# Approximate values from a learned model (not calculations)

crystal; symmetry; system; method; isotopically pure κ_ph [W/m·K]
rhombohedral Sr₂Zn₁₀Se₉S₃; R3̄; at T = 300 K; ML-r²SCAN+rVV10; 1.53
trigonal Ba₃As₂S₈; P3̄m1; at T = 300 K; ML-DFT (r2SCAN); 0.79